Estimated by a model fitted to DFT

Formula; Space group; Case; Functional; Remark; Result
zinc-blende silicon carbide; -; bismuth-on-carbon substitution next to a germanium-on-silicon substitution; surrogate DFT-HSE06; -; Eb for Fermi level at the conduction band minimum (energy released on pairing) -0.07 eV
alpha-quartz germanium dioxide; -; beryllium interstitial next to the hydrogen interstitial; ML-DFT-HSE06; -; Eb for Fermi level at the conduction band minimum (energy released on pairing) 1.13 eV
2H-aluminum nitride; -; calcium-on-aluminum substitution next to a chlorine-on-nitrogen substitution; surrogate DFT-HSE06; shallow levels aren't counted; (+/2+) CTL above the VBM 0.21 eV
zinc-blende gallium arsenide; F-43m; arsenic-on-gallium antisite next to a sodium-on-gallium substitution; ML-predicted DFT-HSE06; -; Eb for (As_Ga-Na_Ga)^2- formed from As_Ga^0 + Na_Ga^2- (energy released on pairing) 0.24 eV
monoclinic zirconia; P21/c; boron-on-zirconium substitution next to an oxygen self-interstitial; surrogate DFT-HSE06; shallow levels aren't counted; (3-/-) CTL below the CBM 2.59 eV
corundum (alumina); -; carbon-on-aluminum substitution next to an aluminum self-interstitial; surrogate DFT-HSE06; -; Eb for (C_Al-Al_i)^0 formed from C_Al^- + Al_i^+ (energy released on pairing) 6.86 eV
zinc-blende SiGe; F-43m; Ga on Si's site next to interstitial Mn, an ordered alloy; ML-predicted DFT-HSE06; -; Eb for (Ga_Si-Mn_i)^+ formed from Ga_Si^- + Mn_i^2+ (energy released on pairing) 0.83 eV